Neural-network predictions

crystal & method & remark & static dielectric constant \\
\hline
amorphous Ag$_{61}$Se$_{39}$ (at.%) & ML-DFT (r2SCAN) & a learned potential made the glass & 21.2 \\